Compound; Symmetry; Functional; εs
orthorhombic MoNdO4Cl; Pbam; ML-r2SCAN; 10.9
monoclinic AgTaNb2O8; C2/m; ML-r2SCAN; 39.8
monoclinic Al2SeSBr2; Cm; ML-r2SCAN and r2SCAN+rVV10; 5.80
orthorhombic BaMg3O4; Pbcm; ML-r2SCAN; 13.5
cubic rubidium orthoborate; P213; ML-r2SCAN and r2SCAN+rVV10; 6.8
monoclinic TiYSrN3; C2/c; ML-r2SCAN; 24.8
SrMgCaF6; P-31c; ML-r2SCAN; 6.49
AgLaF4; I41/a; ML-r2SCAN; 13.2
orthorhombic PbFe5O9; P222; ML-r2SCAN, with HSE06's ε∞; 29.2
Ca2O(CN2); Pccn; ML-r2SCAN; 10.2
triclinic Li3GaB2O6; P-1; ML-r2SCAN; 6.35
hexagonal elemental nitrogen; P63/mmc; ML-r2SCAN; 3.62